Machine-learning estimates, not calculations

Crystal, Space group, Case, Method, Result
InGaZnO4, P2/m, "Na on the In sublattice and Sc occupying one Zn site on neighbouring sites, an ordered alloy", ML-estimated HSE06, binding energy for Na_In(0) + Sc_Zn(+1) → Na_In–Sc_Zn(+1) 0.19 eV
Cu2O, Pn-3m, first-neighbour pair formed by the O monovacancy and Br occupying one O site, ML-HSE06, binding energy associated with Br_O(+1) + v_O(0) → Br_O–v_O(+1) 0.21 eV
wurtzite GaN, -, substitutional Ba on the Ga sublattice paired with a Ba atom occupying a Ga site, ML-HSE06, complex binding energy for total charge -1 0.64 eV
wurtzite ZnO, P63mc, one Y atom in place of a host Zn atom paired with the Cl-on-O substitution at nearest-neighbour distance, surrogate HSE06, binding energy of the neutral pair -0.66 eV
baddeleyite-type HfO2, -, one Nb atom in place of a host Hf atom next to the W_Hf substitutional defect, surrogate HSE06, energy gain upon Nb_Hf(+1) + W_Hf(0) → Nb_Hf–W_Hf(+1) 0.05 eV
monoclinic ZrO2, P21/c, Ta substituting for Zr immediately neighbouring the Ti_Zr substitutional defect, ML-estimated HSE06, E_B (neutral) 1.14 eV
BN, F-43m, substitutional La on the B site immediately neighbouring Ge on the B sublattice, ML-estimated HSE06, binding energy for E_F pinned at the conduction band's bottom 0.7 eV
HfZrO4, Pc, "complex of a single Ta atom replacing Hf and Mg occupying one Zr site at nearest-neighbour separation, an ordered alloy", estimated HSE06, complex binding energy with E_F at the host's own trapped hole's level 0.16 eV
rutile SnO2, P42/mnm, Ag_Sn-P_Sn pair, ML-HSE06, binding energy for Ag_Sn(+1) + P_Sn(+1) → Ag_Sn–P_Sn(+2) 0.5 eV
germanium, -, 1NN complex of the Li_i defect with the S-on-Ge substitution, estimated HSE06, energy gain upon S_Ge(0) + Li_i(+1) → S_Ge–Li_i(+1) 0.61 eV
silicon, -, Na_i defect with one N atom in an interstitial position as its nearest neighbour, ML-estimated HSE06, binding energy (positive if they attract) (N_i(+1) + Na_i(+1) → N_i–Na_i(+2)) 0.16 eV
zinc-blende GaAs, -, Fe interstitial in the first coordination shell of the Si-on-As substitution, ML-predicted HSE06, binding energy (positive if they attract) (Si_As(-1) + Fe_i(0) → Si_As–Fe_i(-1)) 0.15 eV
"SiGe, ordered as zinc blende (the real alloy is random)", -, B_Si substitutional defect and an extra Ni atom between lattice sites on neighbouring sites, estimated HSE06, defect-pair binding energy for B_Si(-1) + Ni_i(+1) + h⁺ → B_Si–Ni_i(+1) 0.56 eV
α-Al2O3, R-3c, nearest-neighbor pair of hafnium at an aluminum site and a Be_Al substitution, estimated HSE06, stabilization energy of the pair in Be_Al(+1) + Hf_Al(+1) → Be_Al–Hf_Al(+2) 0.04 eV
wurtzite BeO, P63mc, substitutional Zr on the Be sublattice paired with a Na atom at an interstitial site, surrogate HSE06, complex binding energy with E_F at the conduction band's bottom 1.79 eV
low quartz (SiO2), -, Sr replacing a Si atom paired with a F interstitial, ML-HSE06, complex binding energy for total charge -1 2.01 eV